# Learned estimates of DFT results (not simulated directly)

1. ScTmO3 (R-3), carriers: both: ML-HSE06 with spin-orbit coupling where it matters, averaged at 300 K average hole effective mass (HSE06) 2.72 m_e
2. PaNa3S4 (P21/c): ML-r2SCAN+rVV10, without spin-orbit coupling, averaged at 300 K, over all directions direction-averaged hole mass 2.18 m_e
3. Fr3CsIr4Br9Cl3 (C2/c): ML-r2SCAN+U+rVV10 hole effective mass 7.1 m_e
4. TlBaKCl6 (P-31c): ML-r2SCAN+rVV10 hole effective mass 13.1 m_e